These calculated values have been blurred a little, so none is exact

3C-SiC, V_Si-H_i complex / approximate HSE06 (remark: v_Si–H_i(+1) can rearrange into a lower defect; v_Si–H_i can rearrange into a lower defect; v_Si can rearrange into a lower defect) / binding energy for v_Si(0) + H_i(+1) → v_Si–H_i(+1) 2.5 eV